# Machine-learning estimates for possibly hypothetical materials

We ran ML-DFT-r2SCAN on Co2Pt6Ni [Cm] and found that its ωp is 4.84 eV.
We ran ML-DFT-r2SCAN on intermetallic HfPdAu₆ [C2/m] and found that its ωp is 4.65 eV.
When intermetallic LaYPd₁₀ [P2₁3] is calculated with ML-DFT-r2SCAN, the ωp is 3.01 eV.
We ran ML-DFT-r2SCAN on intermetallic Sc₄Pt₅Al [P4/mmm] and found that its ωp is 6.01 eV.
When intermetallic Cr₄Al [Fddd] is calculated with ML-DFT-r2SCAN, the ωp is 1.38 eV.
We ran ML-DFT-r2SCAN on La₂NiSnN (lanthanum nickel tin nitride) [P3] and found that its ωp is 2.03 eV.
When intermetallic Ta₁₈Ru₇ [I4/mmm] is calculated with ML-DFT-r2SCAN, the ωp is 4.08 eV.
When intermetallic GdZn₂Al₂₀ [Fd3̄m] is calculated with ML-DFT-r2SCAN, the ωp is 4.71 eV.
We ran ML-DFT-r2SCAN on FRhAl₃ [Pm3̄m] and found that its ωp is 5.18 eV.
We ran ML-DFT-r2SCAN on intermetallic Mg₂FePd₉ [Cm] and found that its ωp is 3.87 eV.
We ran ML-DFT-r2SCAN on intermetallic RhIrAc₂ [P4/nmm] and found that its ωp is 2.44 eV.
When intermetallic KAg₃Zn₂ [P6/mmm] is calculated with ML-DFT-r2SCAN, the ωp is 6.13 eV.
We ran ML-DFT-r2SCAN on LaCu₂C (lanthanum copper carbide) [R3̄m] and found that its ωp is 4.21 eV.
We ran ML-r²SCAN+rVV10 on ScSnTe₃ (scandium tin telluride) [P2₁/m] and found that its ωp is 2.13 eV.
We ran ML-DFT-r2SCAN on Ag₂SnGe₆Ir₈ [C2/m] and found that its ωp is 3.87 eV.
When intermetallic Ca₃Ir₃Zn [Cmcm] is calculated with ML-DFT-r2SCAN, the ωp is 2.92 eV.
We ran ML-DFT-r2SCAN on La₂Al₁₀Cr₂Pt₂Rh₃ [R3̄m] and found that its ωp is 2.66 eV.
When FNi12 [Pmma] is calculated with ML-DFT-r2SCAN, the ωp is 4.13 eV.
We ran ML-DFT-r2SCAN on intermetallic La₃RuCu [P1̄] and found that its ωp is 2.24 eV.
We ran ML-DFT-r2SCAN on YPa₃P₄Rh [P6₃/mmc] and found that its ωp is 2.16 eV.
We ran ML-DFT-r2SCAN on V₃OsN₄ (vanadium osmium nitride) [Immm] and found that its ωp is 4.52 eV.
When BaPd6B4 [P-3m1] is calculated with ML-DFT-r2SCAN, the ωp is 3.65 eV.
We ran ML-DFT-r2SCAN on intermetallic ZnW₄ [P4/nbm] and found that its ωp is 4.14 eV.
When AgGe₃ (silver germanide) [P2/c] is calculated with ML-DFT-r2SCAN, the r2SCAN plasma frequency is 4.69 eV.
We ran ML-DFT-r2SCAN on intermetallic Pd₅Zn [Cmmm] and found that its ωp is 4.98 eV.
When Er₂₄Si₄Sn₃PPt₈ [P4₂mc] is calculated with ML-DFT-r2SCAN, the ωp is 1.49 eV.
When intermetallic Pd₃Cu₂Au₆ [P1̄] is calculated with ML-DFT-r2SCAN, the ωp is 5.97 eV.
We ran ML-DFT-r2SCAN on intermetallic Mn₃NiIr₄ [Pmmm] and found that its ωp is 4.45 eV.
We ran ML-DFT-r2SCAN on BeNi₃Ge₂ (beryllium nickel germanide) [P3̄m1] and found that its ωp is 5.62 eV.
We ran ML-DFT-r2SCAN on intermetallic Nd₂Ni₂Al [Immm] and found that its ωp is 3.64 eV.
When Ca₂FeZn₄Si₃ (calcium iron zinc silicide) [P4̄m2] is calculated with ML-DFT-r2SCAN, the ωp is 2.74 eV.
When intermetallic HfTiAl [P6̄2m] is calculated with ML-DFT-r2SCAN, the ωp is 2.37 eV.